crystal	space group	functional	bulk modulus K [GPa]
Al2Cd5Hg2Te10	R3	ML-GGA-PBEsol	37.2
Nb3Fe2NiMo2	Pm, no. 6	ML-r²SCAN	198